# Output of a DFT surrogate for materials that may not exist (not first-principles results)

When a dilute Si solute in Al (Fm-3m) is calculated with ML-r2SCAN, the solution energy E_sol (elemental solute reference) is 0.7 eV.

When the (011) surface of SrSb2 (P21/m) is calculated with ML-r2SCAN+rVV10, the E_vac − EF is 3.8 eV.